# Learned estimates of DFT results for materials that may not exist (not simulated directly)

| crystal | functional | remark | result |
|---|---|---|---|
| Ti3Ga–Si(110) interface, with S segregated at the interface | ML-r²SCAN | - | interfacial energy γ -0.3 J/m2 |
| glassy Si30.6Sc6.3O48N15.1 | ML-r²SCAN | a learned potential made the glass | estimated band gap including tail states 3.3 eV |